| Crystal | Symmetry | System | Theory | Result |
|---|---|---|---|---|
| (01-18) PbSc<sub>2</sub>P surface | R-3m, No. 166 | - | ML-DFT (r2SCAN) | workfunction 3.77 eV |
| Sn | I4<sub>1</sub>/amd, No. 141 | dilute Al impurity | ML-DFT (r2SCAN) | solution energy E<sub>sol</sub> (elemental solute reference) 0.38 eV |